# A fitted model's guesses for known or invented materials (not simulated directly)

We ran ML-r²SCAN with HSE06 band edges on β-Ga2O3(100) covered by CuTe (remark: this method failed a lab check) and found that its p-type barrier height is 3.4 eV.